{"compound": "CuAl(11-2) (C2/m) on top of BN(0001) (P6_3/mmc)", "method": "ML-r2SCAN+rVV10 with HSE06 band edges", "remark": "this method failed a lab check", "hole barrier [eV]": 2.96}
{"compound": "Pt(111) (Fm-3m) on top of SiS2(100) (Ibam)", "method": "ML-r2SCAN+rVV10 with HSE06 band edges", "remark": "this method failed a lab check", "hole barrier [eV]": 2.17}
{"compound": "P42/mnm RuO2(100) on Fm-3m NiO(100)", "method": "ML-r2SCAN+rVV10 with HSE06 band edges", "remark": "this method failed a lab check", "hole barrier [eV]": 1.48}
{"compound": "ScAl3(110) (Pm-3m) on top of MgO(100) (Fm-3m), fit 2", "method": "ML-r2SCAN+rVV10 with HSE06 band edges", "remark": "this method failed a lab check", "hole barrier [eV]": 4.36}
{"compound": "Pm(0001) (P6_3/mmc) on top of Bi2Se3(0001) (R-3m)", "method": "ML-r2SCAN+rVV10 with HSE06 band edges", "remark": "this method failed a lab check; 4f levels left out", "hole barrier [eV]": 0.80}
{"compound": "Th(111) (Fm-3m) on top of AlP(110) (F-43m)", "method": "ML-r2SCAN+rVV10 with HSE06 band edges", "remark": "this method failed a lab check", "hole barrier [eV]": 1.69}
{"compound": "AuZn(100) (Pm-3m) on top of CaCN2(01-12) (R-3m)", "method": "ML-r2SCAN+rVV10 with HSE06 band edges", "remark": "this method failed a lab check", "hole barrier [eV]": 2.63}
{"compound": "I41md TaP(001) on P213 RuSi(100)", "method": "ML-r2SCAN+rVV10 with HSE06 band edges", "remark": "this method failed a lab check", "hole barrier [eV]": 0.29}
{"compound": "P63/mmc Pr(0001) on Ibam Ba2ZnAs2(010)", "method": "ML-r2SCAN+rVV10 with HSE06 band edges", "remark": "this method failed a lab check; 4f levels left out", "hole barrier [eV]": 0.98}
{"compound": "YSi(111) (Cmcm) on top of CaO(100) (Fm-3m)", "method": "ML-r2SCAN+rVV10 with HSE06 band edges", "remark": "this method failed a lab check", "hole barrier [eV]": 3.58}
{"compound": "Fm-3m TbAs(100) on I-43d Sc4C3(110), fit 2", "method": "ML-r2SCAN+rVV10 with HSE06 band edges", "remark": "this method failed a lab check; 4f levels left out", "hole barrier [eV]": -0.03}
{"compound": "TiN(100) (Fm-3m) on top of Ag3AsSe3(11-20) (R3c)", "method": "ML-r2SCAN+rVV10 with HSE06 band edges", "remark": "this method failed a lab check", "hole barrier [eV]": 0.82}